Approximate values: calculated results with some random noise added.

For the binding energy (positive if they attract) (between neutral defects) of the N-S pair (N_P–S_P) in indium phosphide, approximate HSE yields about -0.13 eV.
The binding energy (positive if they attract) (between neutral defects) that approximate HSE assigns to the Cl-Ga pair (Cl_C–Ga_Si) in 4H-silicon carbide (P63mc, #186) is about 3.9 eV.
Approximate HSE puts the binding energy (positive if they attract) (between neutral defects) for the N-H pair (N_O–H_i) in monoclinic hafnium oxide (P21/c, #14) at about 4.9 eV.
In this work, the binding energy (positive if they attract) (between neutral defects) for the Be-Ca pair (Be_Ga–Ca_Ga) in gallium nitride at the approximate HSE level is about 0.93 eV.
For the C-F pair (C_Si–F_i) in silicon, we find the approximate HSE binding energy (positive if they attract) (between neutral defects) to be about 0.45 eV.
Using approximate HSE, we find that the binding energy (positive if they attract) (between neutral defects) for the C-La pair (C_O–La_Zr) in monoclinic ordered Hf0.5Zr0.5O2 (Pc, #7, ordered mixed crystal) is about 2.71 eV.
Here the binding energy (positive if they attract) (between neutral defects) for the Ge-H pair (Ge_In–H_i) in bixbyite indium oxide is given by approximate HSE as about -0.75 eV.
Question: For the Fe-vacancy pair (Fe_Ti–V_O) in tetragonal strontium titanate (I4/mcm, #140) (remark: sensitive to the host's soft mode; the perfect host can distort, which the reference lacks), what is the binding energy (positive if they attract) (between neutral defects) in approximate HSE? Answer: 3.3 eV.
For the binding energy (positive if they attract) (between neutral defects) for the N-vacancy pair (N_O–V_Y) in C-type yttrium oxide, the approximate HSE value is about 4.92 eV.
What does approximate HSE give for the binding energy (positive if they attract) (between neutral defects) of the Al-F pair (Al_Hf–F_O) in orthorhombic hafnium oxide (Pca21, #29)? 5.11 eV.
Going by approximate HSE, the binding energy (positive if they attract) (between neutral defects) for the Zn-Ni pair (Zn_Si–Ni_i) in silicon should be about 0.86 eV.
The approximate HSE value of the binding energy (positive if they attract) (between neutral defects) for Ga on Zn's site next to Sn on Ga's site in InGaZnO4 (P2/m, an ordered alloy) is about -0.3 eV.
Density functional theory with approximate HSE puts the binding energy (positive if they attract) (between neutral defects) for the As-Te pair (As_Si–Te_Si) in silicon at 0.7 eV.
[approximate HSE] The binding energy (positive if they attract) (between neutral defects) for the Hf-Mg pair (Hf_Si–Mg_Si) in quartz (silica) (P3221, #154) (remark: the host may rearrange around Hf_Si–Mg_Si(0); the host may rearrange around Mg_Si(0)) is about 2.26 eV.
We report the approximate HSE binding energy (positive if they attract) (between neutral defects) for the Si-H pair (Si_Sc–H_i) in C-type scandium oxide as 2.87 eV.
